Estimates from a network trained on simulations for known or invented materials (not calculations).

Pb4Zr3PtO12 (space group P1), O vacancy, in the growth that favours it most by ML-r2SCAN with HSE06 band edges (remark: further charges may be stable) => defect formation energy at mid-gap 1.76 eV
CuRu2O6 (space group Pbcn), interstitial Ru, in the growth that favours it most by ML-r2SCAN with HSE06 band edges (remark: further charges may be stable) => defect formation energy at mid-gap 1.72 eV
Ca2GeO4 (space group Pna21), La on Ca's site, in the growth that favours it most by ML-r2SCAN with HSE06 band edges (remark: further charges may be stable) => defect formation energy at mid-gap -0.53 eV
CdZnSi2P4 (space group I-4), interstitial Mg by an ML model of the study of a defect (r2SCAN, against HSE06's band edges) (remark: further charges may be stable) => mid-gap defect formation energy in the most favourable chemical-potential limit 2.31 eV
trigonal Cs3KNa2As2 (space group No. 156), Cs self-interstitial, optimal growth conditions for forming the defect by ML-r2SCAN with HSE06 band edges (remark: further charges may be stable) => defect formation energy at mid-gap 0.66 eV
Li2Mg3SnP4 (space group P-42m), P vacancy, in the growth that favours it most by ML-r2SCAN with HSE06 band edges (remark: further charges may be stable) => defect formation energy at mid-gap 1.65 eV
PbPtBr6 (space group C2/c), As on Pt's site by an ML model of the study of a defect (r2SCAN+rVV10, against HSE06's band edges) (remark: further charges may be stable) => mid-gap defect formation energy in the most favourable chemical-potential limit 0.64 eV
orthorhombic Pr2SeO6 (space group No. 19), F dopant on an O site, optimal growth conditions for forming the defect by ML-r2SCAN with HSE06 band edges (remark: further charges may be stable) => defect formation energy at mid-gap 0.73 eV
Zn2SiO4 (space group Pbca), interstitial Fe by an ML model of the study of a defect (r2SCAN, against HSE06's band edges) (remark: further charges may be stable) => mid-gap defect formation energy in the most favourable chemical-potential limit 1.24 eV
monoclinic Tm2S3 (dithulium trisulfide) (space group No. 11), N dopant on a S site by an ML model of the study of a defect (r2SCAN, against HSE06's band edges) (remark: further charges may be stable) => mid-gap defect formation energy in the most favourable chemical-potential limit 1.60 eV
trigonal BaMgO2 (space group No. 152), Li dopant on a Mg site, optimal growth conditions for forming the defect by ML-r2SCAN with HSE06 band edges (remark: further charges may be stable) => defect formation energy at mid-gap -0.22 eV
cubic Tl4PbU3O12 (space group No. 229), F dopant on an O site by an ML model of the study of a defect (r2SCAN, against HSE06's band edges) (remark: further charges may be stable) => mid-gap defect formation energy in the most favourable chemical-potential limit 0.18 eV
trigonal SnGe2Bi12Se21 (space group No. 164), missing Se atom, optimal growth conditions for forming the defect by ML-r2SCAN+rVV10 with HSE06 band edges (remark: further charges may be stable) => defect formation energy at mid-gap 0.79 eV
triclinic K2PbOTe (space group No. 2), F dopant on an O site by an ML model of the study of a defect (r2SCAN, against HSE06's band edges) (remark: further charges may be stable) => mid-gap defect formation energy in the most favourable chemical-potential limit 0.70 eV
monoclinic CaZn3O4 (space group No. 8), F dopant on an O site, optimal growth conditions for forming the defect by ML-r2SCAN with HSE06 band edges (remark: further charges may be stable) => defect formation energy at mid-gap -0.89 eV
orthorhombic BaHgSe2 (space group No. 26), Er dopant on a Hg site, optimal growth conditions for forming the defect by ML-r2SCAN+rVV10 with HSE06 band edges (remark: further charges may be stable) => defect formation energy at mid-gap 0.72 eV
monoclinic Li4Ca2MgSi2N6 (space group No. 12), Ti dopant on a Mg site, optimal growth conditions for forming the defect by ML-r2SCAN with HSE06 band edges (remark: further charges may be stable) => defect formation energy at mid-gap 0.90 eV
triclinic Y3AlO6 (space group No. 2), Mg dopant on an Y site, optimal growth conditions for forming the defect by ML-r2SCAN with HSE06 band edges (remark: further charges may be stable) => defect formation energy at mid-gap 0.33 eV
Sc2MoO6 (space group P42/mnm), O vacancy, in the growth that favours it most by ML-r2SCAN with HSE06 band edges (remark: further charges may be stable) => defect formation energy at mid-gap -0.38 eV
kieserite (MgSO4·H2O), Zn dopant on an O site, optimal growth conditions for forming the defect by ML-r2SCAN with HSE06 band edges (remark: further charges may be stable) => defect formation energy at mid-gap 4.56 eV
Ta2O5 (space group Cm), Fe on Ta's site, in the growth that favours it most by ML-r2SCAN with HSE06 band edges (remark: further charges may be stable) => defect formation energy at mid-gap 1.48 eV
orthorhombic KNaSe (space group No. 62), missing Se atom, optimal growth conditions for forming the defect by ML-r2SCAN+rVV10 with HSE06 band edges (remark: further charges may be stable) => defect formation energy at mid-gap -0.06 eV
K2Ga2Ag2SnHg5S12 (space group Cm), Hg on Ga's site, in the growth that favours it most by ML-r2SCAN with HSE06 band edges (remark: further charges may be stable) => defect formation energy at mid-gap 0.41 eV
monoclinic Ca2CrVO7 (space group No. 8), missing Ca atom, optimal growth conditions for forming the defect by ML-r2SCAN with HSE06 band edges (remark: further charges may be stable) => defect formation energy at mid-gap 2.12 eV
Mg2TaN3 (space group C2/m), O on N's site, in the growth that favours it most by ML-r2SCAN with HSE06 band edges (remark: further charges may be stable) => defect formation energy at mid-gap -0.51 eV
Ba2Lu8NpO15 (space group C2/c), Np vacancy by an ML model of the study of a defect (r2SCAN, against HSE06's band edges) (remark: further charges may be stable) => mid-gap defect formation energy in the most favourable chemical-potential limit 0.72 eV
orthorhombic GeO2 (germanium(IV) oxide) (space group No. 60), As dopant on a Ge site, optimal growth conditions for forming the defect by ML-r2SCAN with HSE06 band edges (remark: further charges may be stable) => defect formation energy at mid-gap -0.26 eV
orthorhombic SiS2 (silicon(IV) sulfide) (space group No. 72), Sc dopant on a Si site, optimal growth conditions for forming the defect by ML-r2SCAN+rVV10 with HSE06 band edges (remark: further charges may be stable) => defect formation energy at mid-gap 1.54 eV
K2MgSnSe2Te2 (space group Fmm2), N on Se's site, in the growth that favours it most by ML-r2SCAN with HSE06 band edges (remark: further charges may be stable) => defect formation energy at mid-gap 3.30 eV
monoclinic LiSrAlSb2 (space group No. 10), missing Li atom, optimal growth conditions for forming the defect by ML-r2SCAN with HSE06 band edges (remark: further charges may be stable) => defect formation energy at mid-gap 0.24 eV
Cd2Ru(CN)6 (space group P-31m), interstitial H by an ML model of the study of a defect (r2SCAN, against HSE06's band edges) (remark: further charges may be stable) => mid-gap defect formation energy in the most favourable chemical-potential limit 1.47 eV